Estimates for ideal, clean interfaces

| formula | method | remark | result |
|---|---|---|---|
| tetragonal PdHg (101) on a hexagonal Nd (0001) substrate | surrogate r2SCAN+rVV10 | - | ideal work of separation (W_sep) 2.57 J/m^2 |
| bcc Nb (110) on a cubic Ba2MgWO6 (110) substrate | surrogate r2SCAN+rVV10 | this method failed a lab check: work of separation | ideal work of separation (W_sep) 1.89 J/m^2 |
| cubic InSb (100) on a cubic CsPbF3 (100) substrate | surrogate r2SCAN+rVV10 | - | ideal work of separation (W_sep) 0.51 J/m^2 |
| rhombohedral RbSmSe2 (0001) on a rhombohedral Bi2Te3 (0001) substrate | surrogate r2SCAN+rVV10 | - | ideal work of separation (W_sep) 0.32 J/m^2 |
| cubic TaC (100) on a cubic PtAl (100) substrate | surrogate r2SCAN+rVV10 | - | ideal work of separation (W_sep) 1.83 J/m^2 |
| fcc Ag (111) on a tetragonal SrWO4 (101) substrate | surrogate r2SCAN+rVV10 | this method failed a lab check: work of separation | ideal work of separation (W_sep) 0.5 J/m^2 |
| I4/mmm MoSi2(001) on R-3m RbLaSe2(0001) | surrogate r2SCAN+rVV10 | this method failed a lab check: work of separation | ideal work of separation (W_sep) 0.25 J/m^2 |
| R-3m RbHoS2(0001) on P-3m1 TiS2(0001) | surrogate r2SCAN+rVV10 | - | ideal work of separation (W_sep) 0.38 J/m^2 |
| hexagonal Mg (0001) on a hexagonal Hf (10-10) substrate | surrogate r2SCAN+rVV10 | - | ideal work of separation (W_sep) 2.44 J/m^2 |
| D03 Fe3Al (100) on a cubic BaO (100) substrate | surrogate r2SCAN+rVV10 | this method failed a lab check: work of separation | ideal work of separation (W_sep) 1.49 J/m^2 |
| Pm-3m TbMg(110) on P63/mmc Ti2AlN(0001) | surrogate r2SCAN+rVV10 | - | ideal work of separation (W_sep) 2.88 J/m^2 |
| rock-salt NdS (100) on a FeB-type ZrGe (001) substrate | surrogate r2SCAN+rVV10 | - | ideal work of separation (W_sep) 1.36 J/m^2 |
| fluorite CaF2 (111) on a tetragonal Ca4As2O (001) substrate | surrogate r2SCAN+rVV10 | - | ideal work of separation (W_sep) 0.55 J/m^2 |
| defect chalcopyrite ZnAl2Se4 (100) on a hexagonal GaN (11-20) substrate | surrogate r2SCAN+rVV10 | - | ideal work of separation (W_sep) 0.47 J/m^2 |
| cubic ZrIr3 (100) on a hexagonal MnSb (10-10) substrate | surrogate r2SCAN+rVV10 | - | ideal work of separation (W_sep) 3.73 J/m^2 |
| tetragonal Pd4S (110) on a tetragonal Ti5Te4 (110) substrate | surrogate r2SCAN+rVV10 | - | ideal work of separation (W_sep) 2.21 J/m^2 |
| cubic InAs (110) on a cubic TiPtGe (110) substrate | surrogate r2SCAN+rVV10 | - | ideal work of separation (W_sep) 2.36 J/m^2 |
| bcc W (110) on a rhombohedral Ba2NF (10-14) substrate | surrogate r2SCAN+rVV10 | this method failed a lab check: work of separation | ideal work of separation (W_sep) 1.91 J/m^2 |
| P213 PtAl(111) on R-3m Sr2NBr(0001) | surrogate r2SCAN+rVV10 | this method failed a lab check: work of separation | ideal work of separation (W_sep) 0.42 J/m^2 |
| Li(110) on Nb2O5(111) (B-type pentoxide structure) | surrogate r2SCAN+rVV10 | this method failed a lab check: a work of adhesion's change between two substrates | separation work 2.18 J/m^2 |
| trigonal Ti2O (0001) on a tetragonal Cu2ZnGeS4 (001) substrate | surrogate r2SCAN+rVV10 | this method failed a lab check: work of separation | ideal work of separation (W_sep) 3.46 J/m^2 |
| cubic LaRh2 (111) on a cubic ZnS (110) substrate | surrogate r2SCAN+rVV10 | this method failed a lab check: work of separation | ideal work of separation (W_sep) 1.51 J/m^2 |
| hexagonal InN (11-20) on a rhombohedral CsICl2 (01-12) substrate | surrogate r2SCAN+rVV10 | - | ideal work of separation (W_sep) 0.48 J/m^2 |
| Fd-3m LaRh2(100) on Fm-3m Cu(110) | surrogate r2SCAN+rVV10 | - | ideal work of separation (W_sep) 2.75 J/m^2 |